# A fitted model's guesses for possibly hypothetical materials (not simulated directly)

| crystal | symmetry | case | functional | work function Φ [eV] |
|---|---|---|---|---|
| Tc5Ta | Pca21 | (101) surface plane | ML-r2SCAN meta-GGA | 4.41 |
| Ga5La | P6/mmm | (10-11) surface plane | ML-r²SCAN+rVV10 | 4.13 |
| V8C7 | P4332 | (110) surface | ML-DFT (PBEsol) | 4.16 |
| TiW7 | P4/mmm | (110) surface | ML-r2SCAN meta-GGA | 4.72 |